ML-DFT (r2SCAN) predicts that a single Ca ↔ Be site swap in CaBe5O6 (C2/m, No. 12) (charge: 0) has an energy to exchange two nearby atoms of 3.0 eV.